ML estimates for real and hypothetical materials (not simulated directly)

With ML-r2SCAN+rVV10 with HSE06 band edges, we obtain for the orthorhombic LaYO3(001)/tetragonal BaHBr(001) interface a valence-band edge of LaYO3 above that of BaHBr of -0.26 eV. With ML-r2SCAN+rVV10 with HSE06 band edges, we obtain for the tetragonal CuBSe2(101)/tetragonal AlInP2(100) [zincblende (110)] interface, lattice match 2 a valence-band edge of CuBSe2 above that of AlInP2 of 0.54 eV. Calculations on the cubic ZnTe(110)/cubic SrTiO3(110) interface with ML-r2SCAN+rVV10 with HSE06 band edges yield a valence-band edge of ZnTe above that of SrTiO3 of 2.61 eV. Calculations on the tetragonal CdSnP2(100)/tetragonal Sr3Ti2O7(001) interface with ML-r2SCAN+rVV10 with HSE06 band edges yield a valence-band edge of CdSnP2 above that of Sr3Ti2O7 of 2.18 eV. With ML-r2SCAN+rVV10 with HSE06 band edges, we obtain for the rhombohedral NaInSe2(10-14)/cubic CaTe(100) interface a valence-band edge of NaInSe2 above that of CaTe of -0.99 eV. Calculations on I41/amd TaBO4(110) on Pnma Sb2S3(101) with ML-r2SCAN+rVV10 with HSE06 band edges yield a valence-band edge of TaBO4 above that of Sb2S3 of -2.96 eV. Calculations on P42/mnm MgF2(100) on I-42d CuGaSe2(110) with ML-r2SCAN+rVV10 with HSE06 band edges yield a valence-band edge of MgF2 above that of CuGaSe2 of -6.15 eV. With ML-r2SCAN+rVV10 with HSE06 band edges, we obtain for the cubic CaTe(100)/cubic MgAl2O4(100) interface a valence-band edge of CaTe above that of MgAl2O4 of 3.74 eV. Calculations on the orthorhombic Li3PO4(100)/triclinic Nb2Se9(001) interface with ML-r2SCAN+rVV10 with HSE06 band edges yield a valence-band edge of Li3PO4 above that of Nb2Se9 of -1.89 eV. Calculations on the cubic PtP2(100)/cubic HfPdSn(100) interface with ML-r2SCAN+rVV10 with HSE06 band edges yield a valence-band edge of PtP2 above that of HfPdSn of -0.41 eV. Calculations on the rhombohedral NaLuS2(10-14)/tetragonal Cu2ZnSnSe4(001) interface with ML-r2SCAN+rVV10 with HSE06 band edges yield a valence-band edge of NaLuS2 above that of Cu2ZnSnSe4 of -1.35 eV. With ML-r2SCAN+rVV10 with HSE06 band edges, we obtain for the orthorhombic CuSbS2(100)/cubic BN(110) interface a valence-band edge of CuSbS2 above that of BN of 2.55 eV. With ML-r2SCAN+rVV10 with HSE06 band edges, we obtain for the cubic CuCl(110)/tetragonal BaTiO3(100) interface a valence-band edge of CuCl above that of BaTiO3 of 1.89 eV. Calculations on I41/a CaWO4(112) on F-43m GaAs(110) with ML-r2SCAN+rVV10 with HSE06 band edges yield a valence-band edge of CaWO4 above that of GaAs of -4.03 eV. With ML-r2SCAN+rVV10 with HSE06 band edges, we obtain for the orthorhombic SrSi6N8(010)/cubic BaZrO3(100) interface a valence-band edge of SrSi6N8 above that of BaZrO3 of 1.58 eV. With ML-r2SCAN+rVV10 with HSE06 band edges, we obtain for the orthorhombic ZnSiN2(010)/tetragonal CaMoO4(112) interface a valence-band edge of ZnSiN2 above that of CaMoO4 of 1.67 eV. Calculations on the cubic RbF(100)/rhombohedral Ba2NF(01-12) interface with ML-r2SCAN+rVV10 with HSE06 band edges yield a valence-band edge of RbF above that of Ba2NF of -5.81 eV. Calculations on the cubic CuBr(110)/cubic SrF2(110) interface with ML-r2SCAN+rVV10 with HSE06 band edges yield a valence-band edge of CuBr above that of SrF2 of 4.45 eV. Calculations on the rhombohedral RbSmSe2(10-11)/tetragonal PrOBr(001) interface with ML-r2SCAN+rVV10 with HSE06 band edges (remark: 4f levels left out) yield a valence-band edge of RbSmSe2 above that of PrOBr of 2.42 eV. With ML-r2SCAN+rVV10 with HSE06 band edges, we obtain for Pnma GeSe(001) on F-43m ZnSe(110) a valence-band edge of GeSe above that of ZnSe of 0.89 eV. Calculations on I4/mmm Ba2ZrO4(001) on F-43m CdS(110) with ML-r2SCAN+rVV10 with HSE06 band edges yield a valence-band edge of Ba2ZrO4 above that of CdS of -0.53 eV. Calculations on the tetragonal AgInTe2(110)/cubic Mg3P2(110) interface with ML-r2SCAN+rVV10 with HSE06 band edges yield a valence-band edge of AgInTe2 above that of Mg3P2 of 0.77 eV. Calculations on P4/mmm K2PdCl4(201) on Fm-3m GeTe(110) with ML-r2SCAN+rVV10 with HSE06 band edges yield a valence-band edge of K2PdCl4 above that of GeTe of -2.64 eV. Calculations on the tetragonal PbTiO3(100)/monoclinic Ba3P14(010) interface, lattice match 3 with ML-r2SCAN+rVV10 with HSE06 band edges yield a valence-band edge of PbTiO3 above that of Ba3P14 of -0.86 eV. Calculations on the rhombohedral NaHoS2(0001)/cubic BaSe(100) interface with ML-r2SCAN+rVV10 with HSE06 band edges (remark: 4f levels left out) yield a valence-band edge of NaHoS2 above that of BaSe of -0.18 eV. With ML-r2SCAN+rVV10 with HSE06 band edges, we obtain for the tetragonal Si3Ge(112) [diamond structure (110)]/cubic BeS(110) interface a valence-band edge of Si3Ge above that of BeS of 2.38 eV. Calculations on the rhombohedral SrCN2(01-12)/tetragonal CuInS2(103) interface with ML-r2SCAN+rVV10 with HSE06 band edges yield a valence-band edge of SrCN2 above that of CuInS2 of -1.32 eV. With ML-r2SCAN+rVV10 with HSE06 band edges, we obtain for the tetragonal Ag2ZnSnS4(001)/tetragonal MgF2(110) interface a valence-band edge of Ag2ZnSnS4 above that of MgF2 of 6.08 eV. Calculations on the trigonal Ho2O2Se(0001)/TiO2(110) [P42/mnm] interface with ML-r2SCAN+rVV10 with HSE06 band edges (remark: 4f levels left out) yield a valence-band edge of Ho2O2Se above that of TiO2 of 2.42 eV. With ML-r2SCAN+rVV10 with HSE06 band edges, we obtain for the trigonal BaZnO2(0001)/rhombohedral Bi2GeTe4(0001) interface a valence-band edge of BaZnO2 above that of Bi2GeTe4 of -1.20 eV. With ML-r2SCAN+rVV10 with HSE06 band edges, we obtain for the tetragonal LaOF(001)/orthorhombic KCuO2(010) interface, lattice match 2 a valence-band edge of LaOF above that of KCuO2 of -0.86 eV. With ML-r2SCAN+rVV10 with HSE06 band edges, we obtain for the tetragonal MgSb2O6(100)/monoclinic La2SiO5(100) interface a valence-band edge of MgSb2O6 above that of La2SiO5 of -1.36 eV.